formula; space group; functional; remark; result
amorphous Ge45Te33Se22; -; ML-r2SCAN+rVV10; a learned potential made the glass; mass density 5.18 g/cm3
CdAlSbTe; Pca21; ML-r2SCAN; -; bulk modulus 46.4 GPa